Surrogate-model predictions

{"formula": "MnIr(110)/Bi4Se3(0001) interface", "xc": "ML-r²SCAN+rVV10", "W_sep [J/m2]": 1.54}
{"formula": "TaAs(001)/Ir(111) interface", "xc": "ML-r²SCAN+rVV10", "W_sep [J/m2]": 6.33}
{"formula": "hexagonal MoTe2(0001)/Au2O3(010) interface", "xc": "ML-r²SCAN+rVV10", "W_sep [J/m2]": 0.84}
{"formula": "Au(100)/cubic CdSe(100) interface", "xc": "ML-r²SCAN+rVV10", "remark": "this method failed a lab check: work of separation", "W_sep [J/m2]": 0.98}